Estimates from a network trained on simulations for known or invented materials:

## glassy Ta₂O₅–BaO–HfO₂–ZrO₂ (37.9 mol% Ta₂O₅, 31.7 mol% BaO, 19.3 mol% HfO₂, 11 mol% ZrO₂)
ML-r²SCAN with HSE06's shift results
remark: a learned potential made the glass; this method failed a lab check
refractive index at 633 nm: 2.005